Surrogate-model predictions

P4/mmm MnPt(110) on P-421m BaS3(100) by estimated r²SCAN+rVV10 (remark: this method failed a lab check: work of separation) => work of interfacial separation 2.1 J m⁻²
rock salt-structured tantalum carbide (001) with a titanium(0001) overlayer by estimated r²SCAN+rVV10 (remark: this method has passed no lab check, and failed one on pairs that react) => work of separation (WoS) 3.9 J m⁻²
Pm-3n Mo3Ge(100) on Fm-3m Ni(100) by estimated r²SCAN+rVV10 => work of interfacial separation 4.9 J m⁻²
Pm-3m TiIr3(110) on Fm-3m CaF2(111) by estimated r²SCAN+rVV10 (remark: this method failed a lab check: work of separation) => work of interfacial separation 0.7 J m⁻²